crystal	symmetry	method	imaginary part of the relative permittivity at 633 nm
Ba5Ga2Al3Ge	#187	ML-r2SCAN	19
Ca7Cu13	#164	ML-r2SCAN	8
Sr2Au6GaSn	#12	ML-r2SCAN	14
BaPt3Ag	P4/nmm	ML-r2SCAN	22
PdGeSb	#29	ML-r2SCAN	35
RhPd2Al3	#123	ML-r2SCAN	6
SrAgBiAs	Cm	ML-r²SCAN+rVV10	10
TaRu3	#59	ML-r2SCAN	37
MgZn4In	#216	ML-r2SCAN	17
TiTaVIr	#216	ML-r2SCAN	34
V3Sn	#223	ML-r2SCAN	28
NbAgCuZn	#216	ML-r2SCAN	17